# Approximate values from a learned model (not calculations)

Compound  Method  Remark  Mass density [g/cm^3]
amorphous Zr46As37Se17  ML-r2SCAN+rVV10  a learned potential made the glass  5.99
amorphous 63.9In2O3·14.8SiO2·13.1GeO2·8.2HfO2  ML-r2SCAN+rVV10  a learned potential made the glass  6.47
amorphous In20Se80  ML-r2SCAN+rVV10  a learned potential made the glass  4.91
amorphous 91P2O5·9Y2O3  ML-r2SCAN+rVV10  a learned potential made the glass  2.71
amorphous Lu52Al48 oxide  ML-r2SCAN+rVV10  a learned potential made the glass  6.66
amorphous 50Al2O3·46.2ZrO2·3.8Nb2O5  ML-r2SCAN+rVV10  a learned potential made the glass  4.12
amorphous 59.2Al2O3·35B2O3·5.8SiO2  ML-r2SCAN+rVV10  a learned potential made the glass  2.71
amorphous Y0.79Ti0.1Ta0.11O0.664N0.664  ML-r2SCAN+rVV10  a learned potential made the glass  5.52
amorphous Ag79Ti21  ML-r2SCAN+rVV10  a learned potential made the glass  8.62
amorphous Zr53Lu19La18Y10 oxide  ML-r2SCAN+rVV10  a learned potential made the glass  6.27
amorphous Ti72Sr19Ta9 oxide  ML-r2SCAN+rVV10  a learned potential made the glass  4.52
amorphous As29Te6S65  ML-r2SCAN+rVV10  a learned potential made the glass  3.08